A machine-learned model estimated all of the following values to approximate the stated functional; they are not calculations or measurements. Some random noise has been added.

According to ML-estimated r2SCAN, the work of separation (relaxed, with the impurity staying on whichever surface gives the lower energy) for an interface holding 3.7e14 C atoms per square centimetre between La(001) and A-type sesquioxide-type La2O3(0001) (remark: not checked against measurements) equals 1.2 J/m2.
Turning to Cl at an interstitial site located at the Si(110)/Pt boundary (remark: an idealized interface), the ML-estimated r2SCAN interfacial dopant segregation energy amounts to about -4.7 eV.
This section concerns one Cl atom in an interstitial position as a nearest neighbour of a single Cr interstitial in silicon, whose neutral complex binding energy in ML-estimated HSE06 is 0.59 eV.
Question: For In(101) bonded to wurtzite-type ZnO(10-10) with O impurities at 1.0e15 cm⁻² in between (remark: this method failed a lab check: a work of adhesion's change between two substrates), what is the relaxed adhesion energy (work per area to split the interface, minimized over which surface keeps the impurity) in ML-estimated r2SCAN+rVV10? Answer: 1.8 J/m².
For Os(0001)/fluorite-type PbF2(110) with a sheet density of 3.1e14 C atoms per cm² between film and substrate (remark: this method failed a lab check: a work of adhesion's change between two substrates), the separation energy per unit area (after relaxation, impurity kept on the side that minimizes the energy) at the ML-estimated r2SCAN+rVV10 level of theory is about 0.73 J/m².
Q: What is the ML-estimated r2SCAN dopant segregation energy for the ZrSi/Ge(001) interface with substitutional N on the Ge site (remark: an idealized interface)? A: about -4.1 eV.
This section concerns Zn on the Si sublattice at the plane of contact between Ti and SiGe(110) (remark: an idealized interface), whose interface segregation energy (lowest-energy interface site minus semiconductor bulk site) in ML-estimated r2SCAN is about -1.9 eV.
Our ML-estimated HSE06 estimate of the binding energy for a single Au atom replacing W immediately neighbouring one Cu atom adsorbed on the sheet in monolayer WS2 (remark: all defects neutral) is 2.1 eV.
What does ML-estimated r2SCAN give for the relaxed adhesion energy (work per area to split the interface, minimized over which surface keeps the impurity) of the Sn(100)-on-Al-ended 211 MAX-type V2AlC(0001) interface carrying B at a dose of 3.5e14 cm^-2 (remark: not checked against measurements)? about 1.08 J/m².
[ML-estimated HSE06] The pair binding energy (energy of the isolated neutral defects minus that of the neutral pair) for a single Hf interstitial adjacent to one Zn atom in place of a host Ga atom in zinc-blende GaSb is 1.30 eV.
With exchange and correlation described by ML-estimated r2SCAN+rVV10, the relaxed interfacial work of separation for the Ni(111)/zircon-type HfSiO4(100) boundary decorated with Zr at 0.20 monolayer coverage (remark: this method failed a lab check: a work of adhesion's change between two substrates) is 0.9 J/m².
When a vacancy whose nearest neighbours include one C and one Al in Si is treated with ML-estimated HSE06, the total association energy (energy released when the vacancy and all dopants come together, all species neutral) is 2.2 eV.
Density functional theory with ML-estimated r2SCAN puts the separation energy per unit area (after relaxation, impurity kept on the side that minimizes the energy) for the Os(0001)-on-wurtzite-type ZnO(10-10) interface carrying H at 1/2 monolayer coverage (remark: not checked against measurements) at about 0.91 J/m².
